# Neural-network predictions for real and hypothetical materials (not first-principles results)

* Ba1 F2 H1 Mn1 O2 P1 Y2 (space group R3m, no. 160): ML-r2SCAN electronic polarisability 19.6 Å³ per formula unit
* La1 Te6 Tl3 Y2 (space group C2/m, no. 12): ML-HSE06 electronic polarisability 62.8 Å³ per formula unit
* Ag1 Li1 Lu2 Mg8 S12 (space group Pm, no. 6): ML-r2SCAN electronic polarisability 56.3 Å³ per formula unit
* Ba1 La4 O15 Ti4 (space group P3c1, no. 158): ML-HSE06 electronic polarisability 42.7 Å³ per formula unit